a-Ge$_{4}$Sb$_{21}$Te$_{75}$; ML-r2SCAN+rVV10 (remark: a learned potential made the glass); Young's modulus 20.8 GPa
1L-WSi$_{2}$N$_{4}$/Os(0001); ML-r2SCAN+rVV10; unrelaxed work of separation 0.45 J/m²
Sc2MoO5 [I41], (110) surface; ML-r²SCAN; surface energy 1.18 J/m²
a-Fe$_{54}$Si$_{22}$P$_{24}$; ML-r²SCAN (remark: a learned potential made the glass; the modulus is about 15% above a fully relaxed glass's); Young's modulus 170 GPa
La4ScAl3N8 [P3121]; ML-HSE; estimated band gap 3.04 eV
zircon-type ZrSiO$_{4}$(100)/cubic Si(100) heterojunction; ML-r2SCAN+rVV10 with HSE06 band edges; valence offset (film less substrate) -4.61 eV
CsO$_{8}$ (100) [C2/m]; an ML model of the study of adsorption in HSE06 (starting from r2SCAN+rVV10's structures); adsorption energy of S by HSE06 0.31 eV
β-Al0.75Ga1.25O3/β-Al1.5In0.5O3 on β-Al1.5Ga0.5O3(001); an ML model of a dielectric-dependent hybrid+SOC (remark: this method failed a lab check); electron barrier from the first layer into the second 0.02 eV